Estimates for ideal, clean interfaces

Q: What does ML-estimated r2SCAN+rVV10 give for Fm-3m Rb2PtCl6(100) on top of I4/mmm Ca4Bi2O(001)?
A: The interfacial work of separation is 0.3 J m⁻².

Q: What does ML-estimated r2SCAN+rVV10 give for an anti-ThCr2Si2-type La<sub>2</sub>BiO<sub>2</sub>(103)/orthorhombic Mg<sub>2</sub>SiO<sub>4</sub>(100) stack (remark: this method failed a lab check: work of separation)?
A: The interfacial work of separation is 1.17 J m⁻².

Q: What does ML-estimated r2SCAN+rVV10 give for a cubic YbHg(100)/413 MAX phase AlTi<sub>4</sub>N<sub>3</sub>(0001) stack?
A: The interfacial work of separation is 3.03 J m⁻².

Task: estimate the ML-estimated r2SCAN+rVV10 result for a hexagonal BeO(0001)A/trigonal Rb<sub>2</sub>PtC<sub>2</sub>(11-20) stack.
Answer: interfacial work of separation 0.91 J m⁻²

Q: What does ML-estimated r2SCAN+rVV10 give for a cubic YbHg(100)/body-centered cubic Ta(100) stack?
A: The interfacial work of separation is 2.72 J m⁻².

Q: What does ML-estimated r2SCAN+rVV10 give for a rhombohedral NaScO<sub>2</sub>(0001)/matlockite-type CaHBr(001) stack?
A: The interfacial work of separation is 0.24 J m⁻².

Q: What does ML-estimated r2SCAN+rVV10 give for a fcc Cu(100)/cubic YZn(111) stack?
A: The interfacial work of separation is 2.88 J m⁻².

Q: What does ML-estimated r2SCAN+rVV10 give for a FeB-type TiB(101)/hexagonal WB<sub>2</sub>(0001) stack?
A: The interfacial work of separation is 5.6 J m⁻².

Task: estimate the ML-estimated r2SCAN+rVV10 result for a cubic CdS(110)/cubic BaZrO<sub>3</sub>(100) stack.
Answer: interfacial work of separation 0.7 J m⁻²

Task: estimate the ML-estimated r2SCAN+rVV10 result for a hexagonal Zr(0001)/full-Heusler Co<sub>2</sub>MnGe(110) stack.
Answer: interfacial work of separation 4.26 J m⁻²

Task: estimate the ML-estimated r2SCAN+rVV10 result for an orthorhombic CaTi<sub>2</sub>O<sub>4</sub>(001)/monoclinic ScNbO<sub>4</sub>(010) stack (remark: this method failed a lab check: work of separation).
Answer: interfacial work of separation 1.64 J m⁻²

Task: estimate the ML-estimated r2SCAN+rVV10 result for a full-Heusler Co<sub>2</sub>MnSn(100)/cubic FeRh(110) stack.
Answer: interfacial work of separation 4.06 J m⁻²

Task: estimate the ML-estimated r2SCAN+rVV10 result for a cubic CoSi(100)/tetragonal MoO<sub>2</sub>(001) stack.
Answer: interfacial work of separation 1.87 J m⁻²

Task: estimate the ML-estimated r2SCAN+rVV10 result for W<sub>5</sub>Si<sub>3</sub>(101) covered by Ti(0001) (remark: this method has passed no lab check, and failed one on pairs that react).
Answer: interfacial work of separation 4.91 J m⁻²

Q: What does ML-estimated r2SCAN+rVV10 give for Fm-3m Ag(111) on Pm-3m NbIr3(100)?
A: The interfacial work of separation is 3.36 J m⁻².

Q: What does ML-estimated r2SCAN+rVV10 give for a cubic LaMg(110)/cubic GaP(110) stack (remark: this method failed a lab check: work of separation)?
A: The interfacial work of separation is 2.31 J m⁻².

Q: What does ML-estimated r2SCAN+rVV10 give for Fd-3m SrPd2(110) on P-6m2 WC(10-11)?
A: The interfacial work of separation is 3.39 J m⁻².

Task: estimate the ML-estimated r2SCAN+rVV10 result for R-3m YOF(01-12) on R-3m Th3N4(0001).
Answer: interfacial work of separation 1.96 J m⁻²

Q: What does ML-estimated r2SCAN+rVV10 give for I4/mmm TiAl3(112) on Fm-3m VN(100)?
A: The interfacial work of separation is 1.98 J m⁻².

Task: estimate the ML-estimated r2SCAN+rVV10 result for a monoclinic MoTe<sub>2</sub>(001)/B1 LaBi(100) stack.
Answer: interfacial work of separation 0.53 J m⁻²

Task: estimate the ML-estimated r2SCAN+rVV10 result for an orthorhombic BaPd(111)/trigonal CaMg<sub>2</sub>N<sub>2</sub>(0001) stack (remark: this method failed a lab check: work of separation).
Answer: interfacial work of separation 0.8 J m⁻²

Q: What does ML-estimated r2SCAN+rVV10 give for a tetragonal NbAs(001)/β-Mn-type Mo<sub>3</sub>Al<sub>2</sub>C(100) stack?
A: The interfacial work of separation is 4.67 J m⁻².

Q: What does ML-estimated r2SCAN+rVV10 give for Fm-3m GdSb(100) on P3221 SiO2(10-11) (remark: this method failed a lab check: work of separation)?
A: The interfacial work of separation is 2.09 J m⁻².

Q: What does ML-estimated r2SCAN+rVV10 give for C2/m Al2O3(100) on Fm-3m LiCl(100)?
A: The interfacial work of separation is 0.28 J m⁻².